## HfMg2SnMoO9 (P1)
ML-r2SCAN + spin-orbit coupling results
conduction spin splitting: 3.5 meV

## monoclinic Y2TaNi3Bi3 (Cc, no. 9)
ML-r2SCAN + spin-orbit coupling results
conduction spin splitting: 30.4 meV

## Co3CuSb4Se4 (Pbca)
ML-r2SCAN + spin-orbit coupling results
conduction spin splitting: 0.0 meV

## tetragonal Li3Zn2Be2Al3S10 (I-42d, no. 122)
ML-r2SCAN + spin-orbit coupling results
conduction spin splitting: 0.0 meV

## monoclinic KSiH (P21/m, no. 11)
ML-r2SCAN + spin-orbit coupling results
conduction spin splitting: 0.0 meV

## tetragonal Ag2SnH2F8 (P-4, no. 81)
ML-r2SCAN + spin-orbit coupling results
conduction spin splitting: 0.0 meV

## triclinic Ca18Sn3GeCl38 (P-1, no. 2)
ML-r2SCAN + spin-orbit coupling results
conduction spin splitting: 0.0 meV

## monoclinic C10Tl8Cl2N2OPb (C2, no. 5)
ML-r2SCAN + spin-orbit coupling results
conduction spin splitting: 31.8 meV

## triclinic C16H11MnN4O3 (P-1, no. 2)
ML-r2SCAN + spin-orbit coupling results
conduction spin splitting: 0.0 meV

## tetragonal Zn2SiO4 (zinc silicate) (P41, no. 76)
ML-r2SCAN + spin-orbit coupling results
conduction spin splitting: 0.0 meV

## monoclinic C15H14O7 (P21, no. 4)
ML-r2SCAN + spin-orbit coupling results
conduction spin splitting: 0.0 meV

## tetragonal Ti2Ni2GaP (I-42d, no. 122)
ML-r2SCAN + spin-orbit coupling results
conduction spin splitting: 0.1 meV

## trigonal NaCaAlH6 (P-31c, no. 163)
ML-r2SCAN + spin-orbit coupling results
conduction spin splitting: 0.0 meV

## monoclinic C8H12BeN2S2 (C2/c, no. 15)
ML-r2SCAN + spin-orbit coupling results
conduction spin splitting: 0.0 meV

## cubic BaCa6ZnSe4S4 (P-43m, no. 215)
ML-r2SCAN + spin-orbit coupling results
conduction spin splitting: 0.0 meV

## orthorhombic K2SeOF4 (Cmcm, no. 63)
ML-r2SCAN + spin-orbit coupling results
conduction spin splitting: 0.0 meV

## AgRh2Se3Cl (P21/m)
ML-r2SCAN + spin-orbit coupling results
conduction spin splitting: 0.0 meV

## FrAgSnBr6 (Pca21)
ML-r2SCAN + spin-orbit coupling results
conduction spin splitting: 0.0 meV

## tetragonal RbBeAsSe4 (I-4, no. 82)
ML-r2SCAN + spin-orbit coupling results
conduction spin splitting: 0.1 meV

## tetragonal Ba2ZnO2BrCl (I4mm, no. 107)
ML-r2SCAN + spin-orbit coupling results
conduction spin splitting: 0.0 meV

## monoclinic GaTa(PO4)2(TeO4) (Cc, no. 9)
ML-r2SCAN + spin-orbit coupling results
conduction spin splitting: 5.1 meV

## tetragonal Rb2MgCl2F2 (I4/mmm, no. 139)
ML-r2SCAN + spin-orbit coupling results
conduction spin splitting: 0.0 meV

## MnFe7Cu2Bi2O18 (C2/m)
ML-r2SCAN + spin-orbit coupling results
conduction spin splitting: 0.0 meV

## triclinic Se18H19PO (P-1, no. 2)
ML-r2SCAN + spin-orbit coupling results
conduction spin splitting: 0.0 meV

## orthorhombic Na2CdSnS4 (Pmn21, no. 31)
ML-r2SCAN + spin-orbit coupling results
conduction spin splitting: 0.0 meV

## tetragonal InGeSbO6 (P42nm, no. 102)
ML-r2SCAN + spin-orbit coupling results
conduction spin splitting: 0.0 meV

## orthorhombic SrS2 (strontium disulfide) (Immm, no. 71)
ML-r2SCAN + spin-orbit coupling results
conduction spin splitting: 0.0 meV

## Na2SiN2 (Ibam)
ML-r2SCAN + spin-orbit coupling results
conduction spin splitting: 0.0 meV

## monoclinic SrHBrF2 (P21/m, no. 11)
ML-r2SCAN + spin-orbit coupling results
conduction spin splitting: 0.0 meV

## cubic Rb6BaCl8 (Fm-3m, no. 225)
ML-r2SCAN + spin-orbit coupling results
conduction spin splitting: 0.0 meV

## LiYTeWS5 (P3m1)
ML-r2SCAN + spin-orbit coupling results
conduction spin splitting: 9.9 meV

## orthorhombic Cs3AgB4 (Pmmn, no. 59)
ML-r2SCAN + spin-orbit coupling results
conduction spin splitting: 0.0 meV